Approximate values from a learned model (not calculations):

compound	symmetry	method	predicted E_gap [eV]
In4Al6Ca4Sr6Ba5As20	Pmn2_1	ML-DFT-HSE06	1.11